# Properties predicted by machine learning for possibly hypothetical materials

| crystal | symmetry | system | theory | remark | result |
|---|---|---|---|---|---|
| Hf3Mo4S14 | No. 149 | - | ML-r2SCAN+rVV10 | - | ΔE_f -1.27 eV atom⁻¹ |
| Gd3Lu5O12 | P1 | - | ML-r²SCAN | - | ΔE_f -3.82 eV atom⁻¹ |
| R-3m YOF (0001)/P21/m BaZr3O7 (001) interface | - | - | ML-r2SCAN+rVV10 with HSE06 band edges | - | valence band offset E_v(YOF) − E_v(BaZr3O7) -0.27 eV |
| Al | P63/mmc | dilute Sn solute | ML-r²SCAN | - | ΔH_sol (elemental solute reference) 1.09 eV |
| ZrAs4O12 | No. 142 | - | ML-r²SCAN | - | effective mass of electrons 0.52 m₀ |
| Mg4Se3S(10-17) surface | No. 160 | - | ML-r2SCAN+rVV10 | - | VBM depth below vacuum 6.32 eV |
| Sr4Re6O19 | No. 164 | - | ML-PBEsol | - | bulk resistivity at room temperature 54 uOhm cm |
| Ni2In3 on 6H-SiC(0001) | - | - | ML-r²SCAN | - | interfacial energy γ 1.73 J/m2 |
| Ag2GaAlSe4 | No. 82 | nitrogen-on-selenium substitution | ML-HSE06 | further charges may be stable | E(−/0) - E_VBM 0.21 eV |
| amorphous Co47B22Fe31 | - | - | ML-r²SCAN | a learned potential made the glass; the modulus is about 15% above a fully relaxed glass's | elastic modulus 185 GPa |
| TiSnMn2Sr2Si2 | No. 156 | - | ML-r²SCAN | - | bulk modulus 52 GPa |
| HfTaN3 | R-3 | - | ML-r²SCAN | - | effective mass of electrons 0.85 m₀ |
| CoAl(BO3)2(11-1) surface | No. 2 | from the bulk band edges | ML-HSE06 | - | VBM depth below vacuum 8.98 eV |
| Sc3Mn | No. 194 | - | ML-r²SCAN | - | bulk resistivity at room temperature 108 uOhm cm |
| Sm7DyB32Os32(110) surface | No. 86 | - | ML-r²SCAN | - | surface energy γ 2.41 J/m2 |
| Fm-3m LiF (100)/Pnma Ca2SiO4 (100) interface | - | - | ML-r2SCAN+rVV10 with HSE06 band edges | - | valence band offset E_v(LiF) − E_v(Ca2SiO4) -3.14 eV |